Values estimated by a neural network for known or invented materials

## InSb3S6 (P21/m)
ML-r2SCAN and r2SCAN+rVV10 results
static ε_r: 34

## Lu2O7Ti2 (P2_1)
ML-r2SCANh results
static ε_r: 31

## GeMgO5Sn (C2/c)
ML-DFT-r2SCAN results
static ε_r: 12

## Cu2S6Sb2Sr (P-1)
ML-DFT-r2SCAN results
static ε_r: 20

## AgKLi3Se6Ta (P-1)
ML-r2SCAN and r2SCAN+rVV10 results
static ε_r: 11

## AsO3Y (Pna2_1)
ML-r2SCAN+D4 results
static ε_r: 11

## MnSn3Ge8Te12 (P-6)
ML-r2SCAN+rVV10 and PBEsol+U results
static ε_r: 87

## Be8O11Rb6 (P2_13)
ML-DFT-r2SCAN results
static ε_r: 8

## Na3NpPb2S6 (P2_1/m)
ML-r2SCANh results
static ε_r: 25

## Cr2GaSn6F33 (Iba2)
ML-DFT-r2SCAN results
static ε_r: 5.5

## Al3C3Lu (P6_3/mmc)
ML-DFT-r2SCAN results
static ε_r: 76

## LiGeS3 (R-3)
ML-r2SCAN+D4 results
static ε_r: 10

## GeHfLa4O13PbZn2 (C2/c)
ML-DFT-r2SCAN results
static ε_r: 34

## ScHf3N5 (P-1)
ML-r2SCANh results
static ε_r: 36

## AuIn2LiS4 (I-4)
ML-DFT-r2SCAN results
static ε_r: 12

## Br4I3Pd2S9 (P-1)
ML-r2SCAN and r2SCAN+rVV10 results
static ε_r: 10

## InS3Sm (Pmc2_1)
ML-DFT-r2SCAN results
static ε_r: 18

## Ca3F10Sr2 (R-3m)
ML-DFT-r2SCAN results
static ε_r: 9

## AgCsMgS2 (Pcca)
ML-r2SCAN and r2SCAN+rVV10 results
static ε_r: 8

## AsCa2O6Ta (P2_1/c)
ML-DFT-r2SCAN results
static ε_r: 41

## NaTaTi7FeO18 (Cmmm)
ML-r2SCAN+U, with HSE06's ε∞ results
static ε_r: 63

## C4H6O2S2 (P-1)
ML-r2SCAN, with HSE06's ε∞ results
static ε_r: 4.0

## Ag2Cl6Te (Pnma)
ML-r2SCAN+rVV10 and HSE06 results
static ε_r: 10

## CdSe (I-4)
ML-DFT-r2SCAN results
static ε_r: 10